* SbO<sub>2</sub>F (#15): ML-r2SCAN+U zero-point energy 68.7 meV per atom
* BiCd<sub>4</sub>O(ScO<sub>3</sub>)<sub>3</sub> (#8): ML-r2SCAN + SOC spin-orbit-induced spin splitting in the valence band 1.86 meV
* Ca<sub>4</sub>Y<sub>4</sub>Ga<sub>4</sub>Pt<sub>3</sub> (#174): ML-r2SCAN ε″ (interband, 2 eV) 18.0
* Ibam SiS2(010) on R-3m NaYS2(10-14): ML-r2SCAN+rVV10 interface dipole Δ -0.29 eV
* SrCoSnSb (#139): ML-r2SCAN Young's modulus 79 GPa
* Sr<sub>3</sub>Ga<sub>2</sub>S<sub>6</sub> (#15): ML-r2SCAN+rVV10 shifted to the HSE06 gap photon energy at which the direct absorption coefficient reaches 10 μm⁻¹ 4.45 eV
* La2CoCuI2O12 (C2): ML-r2SCAN electron DOS effective mass 4.7 mₑ
* Sr2ZnP2RuO11 (P-1): ML-r2SCAN electron polaron binding energy 232 meV